Estimated by a model fitted to DFT

The nearest-neighbour configuration of a single In atom replacing Hf and the Si-on-O substitution in monoclinic HfO2 was studied in ML-estimated HSE06, where its binding energy of the pair in charge state -2 equals 0.41 eV.